Provenance: each value below was estimated by a machine-learned model emulating the named method, and none was calculated or measured. Some random noise has been added.

In estimated r2SCAN, the segregation energy per atom (most stable interface position minus a position inside the semiconductor) associated with an interstitial Zr atom in the interfacial region of IrGe (MnP type)/Si(111) (remark: an idealized interface) is -3.4 eV.
Applied to NiB (relaxed from COD 9008947) on Si(110) with substitutional Te at the interface (remark: an idealized interface), estimated r2SCAN gives the segregation energy (negative when the best interface site is more stable than a site inside the semiconductor) as -1.6 eV.
We report the estimated r2SCAN segregation energy (dopant energy at the best interface site minus that inside the semiconductor) for Se occupying one Si site at the junction of Sc2Pt and Si(001) (remark: an idealized interface) as about -3.1 eV.
Based on estimated r2SCAN, the energy of segregation (dopant at the optimal interface site minus dopant in the semiconductor) for a substitutional In atom placed at the amorphous Al0.9Mg0.1O1.45-on-SiGe(001) interface (remark: an idealized interface; a learned potential made the glass) is estimated at 0.1 eV.
Density functional theory with estimated r2SCAN puts the dopant segregation energy (positive if the dopant prefers the semiconductor interior to every interface site) for amorphous Al2Si2O7 on Ge(001) with Te on a host lattice site at the interface (remark: an idealized interface; a learned potential made the glass) at -2.4 eV.
Method: estimated r2SCAN; property: bulk-to-interface segregation energy; structure: TaSi2 on Ge(110) with B at an interstitial site at the interface (remark: an idealized interface); value: -3.18 eV.
We consider one Se atom in place of a host Si atom placed at the HfRh3-on-Si(110) interface (remark: an idealized interface), for which the estimated r2SCAN dopant segregation energy (positive if the dopant prefers the semiconductor interior to every interface site) is -3.11 eV.
We report the estimated r2SCAN segregation energy per atom (most stable interface position minus a position inside the semiconductor) for BaGe on Si(001) with a single Au interstitial at the interface (remark: an idealized interface) as -3.3 eV.
In the case of amorphous Ta0.7Ga0.3O2.2 on Si(001) with P substituting for Si at the interface (remark: an idealized interface; a learned potential made the glass), the interfacial segregation energy (energy at the preferred interface site, taking the semiconductor interior as zero) from estimated r2SCAN is -0.3 eV.
Checked the estimated r2SCAN segregation energy (energy change on moving the dopant from inside the semiconductor to its most stable interface site) for a single Hf interstitial at the buried interface of amorphous Si0.9Ge0.1O2-covered Si(001) (remark: an idealized interface; a learned potential made the glass) and got -1.9 eV.
The estimated r2SCAN dopant segregation energy (positive if the dopant prefers the semiconductor interior to every interface site) for HfSi2 (C49) on Ge(110) with one Zn atom in an interstitial position at the interface (remark: an idealized interface) is about -2.5 eV.
